Surrogate-model predictions

HfO2 (Pca21), Sn on Hf's site next to Sr on Hf's site by ML-HSE06 => pairing energy (neutral defects, positive means attraction) 0.42 eV